Neural-network predictions (not simulated directly)

Calculations on La9Lu5Mg2O23 (space group Cmcm, no. 63) with ML-r²SCAN yield a directionally averaged lattice thermal conductivity κl at room temperature for a monoisotopic composition (Peierls–Boltzmann equation, r2SCAN) of 2.6 W/(m K).
With ML-r²SCAN, we obtain for Nd2PdZrO6 (space group I41/a, no. 88) a directionally averaged lattice thermal conductivity κl at room temperature for a monoisotopic composition (Peierls–Boltzmann equation, r2SCAN) of 4 W/(m K).
With ML-r²SCAN, we obtain for Sr2LaNi2GaO7 (space group Ima2) (at 300 K) an isotopically pure lattice thermal conductivity of 2.2 W/(m K).
With ML-r²SCAN, we obtain for CaMgS2O8 (space group C2) a directionally averaged lattice thermal conductivity κl at room temperature for a monoisotopic composition (Peierls–Boltzmann equation, r2SCAN) of 1.9 W/(m K).